Values estimated by a neural network for materials that may not exist:

Calculations on an isolated Ca impurity in Pd (space group Im-3m, #229) with ML-r2SCAN yield a heat of solution ΔH_sol from the pure element of -1.94 eV. With ML-r2SCAN, we obtain for B1 H7 Na3 Tl1 (space group P63/mcm, #193) an average lattice thermal conductivity κ_L at 300 K without isotope scattering (Boltzmann transport equation, r2SCAN) of 1.16 W/(m·K). With ML-r2SCAN+rVV10, we obtain for the Pd3Te2(110) (Cmcm)/InBi(001) (P4/nmm) interface (remark: this method failed a lab check) a work of separation per unit area of 1.11 J/m². With ML-r2SCAN, we obtain for HfAg2Si2 (space group I4/mmm) a K_0 of 127 GPa.